Estimates for ideal, clean interfaces

crystal & theory & remark & result \\
\hline
I4/mmm Mn2Au(001) on P-62m TaN(11-20) & ML-predicted r2SCAN+rVV10 & - & work of separation (WoS) 2.95 J m-2 \\
P-6m2 MoP(10-11)/P6_3/mmc Re(0001) interface & ML-predicted r2SCAN+rVV10 & - & work of separation (WoS) 4.59 J m-2 \\
Pnma MoO3(100) on C2/m As2Te3(001) & ML-predicted r2SCAN+rVV10 & - & work of separation (WoS) 0.3 J m-2 \\
film of Ru(0001) on WB(110) & ML-predicted r2SCAN+rVV10 & this method has passed no lab check, and failed one on pairs that react & interfacial cleavage energy 4.72 J m-2 \\
Fm-3m Cs2GeF6(111)/R-3 CaSnO3(0001) interface & ML-predicted r2SCAN+rVV10 & - & work of separation (WoS) 0.46 J m-2 \\
Pm-3m VRh3(100)/Im-3m Ta(100) interface & ML-predicted r2SCAN+rVV10 & - & work of separation (WoS) 5.11 J m-2 \\
film of Ag(001) on polar orthorhombic hafnia-type ZrO2(110) & ML-predicted r2SCAN+rVV10 & this method failed a lab check: a work of adhesion's change between two substrates & interfacial cleavage energy 0.92 J m-2 \\
I4_1/a HfGeO4(001)/P-3m1 La2O2Se(0001) interface & ML-predicted r2SCAN+rVV10 & - & work of separation (WoS) 2.07 J m-2 \\